Approximate values from a learned model (not calculations):

EuCr(PO4)2 in C2/m / ML-r2SCAN+U / predicted E_gap: 0.00 eV
amorphous Zn34Ga30Ge20W16 oxide / ML-r2SCAN+rVV10 (remark: a learned potential made the glass) / density ρ: 5.37 g/cc
monoclinic BiS₃SbSe in C2/m, No. 12 / ML-r2SCAN meta-GGA / mean κ_lat at 300 K with no phonon–isotope scattering (r2SCAN phonon BTE): 1.31 W/m-K
InSb (110) on top of KNdTe₂ (101̄4) / ML-r2SCAN+rVV10 with HSE06 band edges (remark: 4f levels left out) / valence band offset Ev(InSb) − Ev(KNdTe₂): 0.72 eV